Estimated by a model fitted to DFT

With ML-predicted HSE06, we obtain for the Sb_Si–Hᵢ center in 4H-CSi (remark: shallow levels aren't counted) a trap level Et − Ev (+2/0) of 1.25 eV.
Calculations on Nb on Zr's site next to P on Zr's site in monoclinic ZrO2 (P21/c) with ML-predicted HSE06 yield a pair binding energy for (Nb_Zr-P_Zr)⁻¹ from Nb_Zr⁰ + P_Zr⁻¹ (energy cost of separating the pair) of 0.19 eV.